Estimated by a model fitted to DFT

I4/mmm Hf3Te2(001) on R-3m KLaO2(0001) was studied in ML-estimated r²SCAN+rVV10 (remark: this method failed a lab check: work of separation), where its work of separation per unit area equals 0.2 J m-2.

Within ML-estimated r²SCAN+rVV10, TiSe2(0001) [P-3m1] on a FeNi3(111) [Pm-3m] substrate is found to have a work of separation per unit area of 1.5 J m-2.

FeNi3(110) [Pm-3m] on an AlPO4(0001) [P3121] substrate was studied in ML-estimated r²SCAN+rVV10 (remark: this method failed a lab check: work of separation), where its work of separation per unit area equals 1.8 J m-2.

Within ML-estimated r²SCAN+rVV10, P6/mmm YSi2(10-10) on Fm-3m Ni(100) is found to have a work of separation per unit area of 4.1 J m-2.

Pm-3n Nb3Sn(110) on Pm-3m ZrRu(110) was studied in ML-estimated r²SCAN+rVV10, where its work of separation per unit area equals 4 J m-2.

Within ML-estimated r²SCAN+rVV10, Hf3Te2(001) [I4/mmm] on an YbIn(100) [Pm-3m] substrate is found to have a work of separation per unit area of 1.4 J m-2.

Within ML-estimated r²SCAN+rVV10, Pt(110) [Fm-3m] on an YSi2(001) [I41/amd] substrate is found to have a work of separation per unit area of 5 J m-2.

Within ML-estimated r²SCAN+rVV10, the Be(0001)/SrMoO3(110) interface (remark: this method has passed no lab check, and failed one on pairs that react) is found to have an interface separation energy of 2.1 J m-2.

Within ML-estimated r²SCAN+rVV10, I4/mmm Ba2ZnN2(101) on P42/mmc PtS(100) is found to have a work of separation per unit area of 1.8 J m-2.

RbTbSe2(0001) [R-3m] on an InP(111)A [F-43m] substrate was studied in ML-estimated r²SCAN+rVV10, where its work of separation per unit area equals 0.3 J m-2.

Within ML-estimated r²SCAN+rVV10, HfSiS(001) [P4/nmm] on a Mn5Ge3(10-10) [P63/mcm] substrate is found to have a work of separation per unit area of 0.7 J m-2.

P63/mmc MnBi(10-10) on P63/mmc Sr(0001) was studied in ML-estimated r²SCAN+rVV10, where its work of separation per unit area equals 1.4 J m-2.

Ni3Si(110) [Pm-3m] on a Zr2Se(110) [Pnnm] substrate was studied in ML-estimated r²SCAN+rVV10, where its work of separation per unit area equals 4.1 J m-2.

BaAg5(10-10) [P6/mmm] on a Te(10-10) [P3121] substrate was studied in ML-estimated r²SCAN+rVV10 (remark: this method failed a lab check: work of separation), where its work of separation per unit area equals 1.6 J m-2.

Sb(0001) [R-3m] on a V8N(100) [P42/mnm] substrate was studied in ML-estimated r²SCAN+rVV10, where its work of separation per unit area equals 2.2 J m-2.

Within ML-estimated r²SCAN+rVV10, CoSi(111) [P213] on a RbHgF3(100) [Pm-3m] substrate (remark: this method failed a lab check: work of separation) is found to have a work of separation per unit area of 2.6 J m-2.

AuSn(10-10) [P63/mmc] on a SrWO4(101) [I41/a] substrate was studied in ML-estimated r²SCAN+rVV10 (remark: this method failed a lab check: work of separation), where its work of separation per unit area equals 0.5 J m-2.

the Au(111)/ScN(001) interface was studied in ML-estimated r²SCAN+rVV10 (remark: this method failed its lab check), where its interface separation energy equals 1.2 J m-2.

Within ML-estimated r²SCAN+rVV10, MoP(0001) [P-6m2] on a KCuO2(110) [Cmcm] substrate (remark: this method failed a lab check: work of separation) is found to have a work of separation per unit area of 3.6 J m-2.

Within ML-estimated r²SCAN+rVV10, ThTe(111) [Pm-3m] on a CaSnO3(0001) [R-3] substrate (remark: this method failed a lab check: work of separation) is found to have a work of separation per unit area of 2 J m-2.

Within ML-estimated r²SCAN+rVV10, NbN(100) [Fm-3m] on a CuI(11-20) [P63mc] substrate (remark: this method failed a lab check: work of separation) is found to have a work of separation per unit area of 0.8 J m-2.

LaInO3(001) [Pnma] on a RbLuS2(10-14) [R-3m] substrate was studied in ML-estimated r²SCAN+rVV10, where its work of separation per unit area equals 0.8 J m-2.

Within ML-estimated r²SCAN+rVV10, Ba3TiS5(001) [I4/mcm] on a CsF(100) [Fm-3m] substrate is found to have a work of separation per unit area of 0.6 J m-2.

Within ML-estimated r²SCAN+rVV10, I4/mmm TaNi2(110) on Pnnm InS(010) (remark: this method failed a lab check: work of separation) is found to have a work of separation per unit area of 2.7 J m-2.

Within ML-estimated r²SCAN+rVV10, Fm-3m HfN(100) on P42/nmc HfO2(001) (remark: this method failed a lab check: work of separation) is found to have a work of separation per unit area of 2 J m-2.

Zr(10-10) [P63/mmc] on a Mo(100) [Im-3m] substrate was studied in ML-estimated r²SCAN+rVV10, where its work of separation per unit area equals 4.9 J m-2.

Within ML-estimated r²SCAN+rVV10, MoO2(100) [P42/mnm] on a TmMg(110) [Pm-3m] substrate is found to have a work of separation per unit area of 3.6 J m-2.

P-3m1 Ag2F(01-11) on P63/mmc WSe2(0001) was studied in ML-estimated r²SCAN+rVV10 (remark: this method failed a lab check: work of separation), where its work of separation per unit area equals 0.7 J m-2.

Within ML-estimated r²SCAN+rVV10, Na(110) [Im-3m] on a CdS(11-20) [P63mc] substrate (remark: this method failed a lab check: work of separation) is found to have a work of separation per unit area of 0.8 J m-2.

NbAs2(20-1) [C2/m] on a MgAg(100) [Pm-3m] substrate was studied in ML-estimated r²SCAN+rVV10, where its work of separation per unit area equals 2.2 J m-2.

SiO2(110) [I-42d] on a CuScO2(11-22) [P63/mmc] substrate was studied in ML-estimated r²SCAN+rVV10, where its work of separation per unit area equals 2.2 J m-2.

YCu5(10-10) [P6/mmm] on a ScGe2(010) [Cmcm] substrate was studied in ML-estimated r²SCAN+rVV10, where its work of separation per unit area equals 3 J m-2.